formula, symmetry, functional, bulk modulus B [GPa]
Tl3Zn2F7, I4/mmm, ML-r2SCAN meta-GGA, 61